# Approximate values from a learned model for materials that may not exist

Am2Pd2O7 (Fd-3m, no. 227) / ML-HSE06 hybrid DFT / predicted band gap: 1.43 eV